| Compound | Theory | n-type SBH [eV] |
|---|---|---|
| Sr (111) coating on La2O3 (0001) | ML-r2SCAN+rVV10 with HSE06 band edges | 0.8 |
| Ti(0001) on BAs(110) (zinc blende structure) | ML-r2SCAN+rVV10 with HSE06 band edges | 1.4 |
| Ga (010) coating on HfGeO4 (112) | ML-r2SCAN+rVV10 with HSE06 band edges | 2.5 |
| Pt (111) coating on Bi2O3 (−101) | ML-r2SCAN+rVV10 with HSE06 band edges | 2.0 |
| Ga(010) on ZnAl2O4(001) (spinel structure) | ML-r2SCAN+rVV10 with HSE06 band edges | 2.6 |
| Ni (001) coating on KTaO3 (110) | ML-r2SCAN+rVV10 with HSE06 band edges | -0.2 |
| CuAu (101) coating on corundum-structured Al2O3 (01−12) | ML-r2SCAN+rVV10 with HSE06 band edges | 4.4 |
| RuAl (110) coating on ZnWO4 (010) | ML-r2SCAN+rVV10 with HSE06 band edges | 0.5 |
| Re(0001) on Li2CO3(001) (zabuyelite structure) | ML-r2SCAN+rVV10 with HSE06 band edges | 3.9 |
| TiAl(101) on Mg2SiO4(100) (olivine structure) | ML-r2SCAN+rVV10 with HSE06 band edges | 2.6 |
| In (101) coating on MgTiO3 (10−14) | ML-r2SCAN+rVV10 with HSE06 band edges | 0.9 |
| Al(111) on CaWO4(112) (scheelite structure) | ML-r2SCAN+rVV10 with HSE06 band edges | 0.8 |
| Ir (001) coating on LiYF4 (112) | ML-r2SCAN+rVV10 with HSE06 band edges | 4.9 |
| Fe(110) on LaScO3(001) (orthorhombic perovskite structure) | ML-r2SCAN+rVV10 with HSE06 band edges | 1.9 |
| Sb (0001) coating on KCl (110) | ML-r2SCAN+rVV10 with HSE06 band edges | 3.5 |
| Ni (111) coating on corundum-structured Ga2O3 (0001) | ML-r2SCAN+rVV10 with HSE06 band edges | 1.9 |
| Co(0001) on BeAl2O4(100) (olivine structure) | ML-r2SCAN+rVV10 with HSE06 band edges | 5.1 |
| Pt (111) coating on La2SiO5 (100) | ML-r2SCAN+rVV10 with HSE06 band edges | 3.7 |
| Ba (110) coating on Sc2Si2O7 (110) | ML-r2SCAN+rVV10 with HSE06 band edges | 0.9 |
| Sb (0001) coating on MgGa2O4 (001) | ML-r2SCAN+rVV10 with HSE06 band edges | 1.9 |
| Pt3Sn(111) on HfO2(001) (tetragonal zirconia structure) | ML-r2SCAN+rVV10 with HSE06 band edges | 2.1 |
| Fe (110) coating on BAs (110) | ML-r2SCAN+rVV10 with HSE06 band edges | 1.3 |
| Pd (111) coating on CaTiO3 (001) | ML-r2SCAN+rVV10 with HSE06 band edges | 0.7 |
| Rh (111) coating on zinc blende-structured SiC (110) | ML-r2SCAN+rVV10 with HSE06 band edges | 0.9 |
| Re(0001) on ThO2(111) (fluorite structure) | ML-r2SCAN+rVV10 with HSE06 band edges | 2.3 |
| Co(0001) on Ga2O3(11−20) (corundum structure) | ML-r2SCAN+rVV10 with HSE06 band edges | 0.9 |
| Cu3Au(111) on NaCl(110) (rock salt structure) | ML-r2SCAN+rVV10 with HSE06 band edges | 2.9 |
| La(111) on CuAlO2(01−12) (delafossite structure) | ML-r2SCAN+rVV10 with HSE06 band edges | 1.3 |
| RuAl (110) coating on LiGaO2 (010) | ML-r2SCAN+rVV10 with HSE06 band edges | 1.4 |
| Nb (110) coating on diamond-structured C (111) | ML-r2SCAN+rVV10 with HSE06 band edges | 4.0 |
| CuPd(110) on LaGaO3(120) (orthorhombic perovskite structure) | ML-r2SCAN+rVV10 with HSE06 band edges | 2.8 |
| Ag (001) coating on CuAlO2 (01−12) | ML-r2SCAN+rVV10 with HSE06 band edges | 1.4 |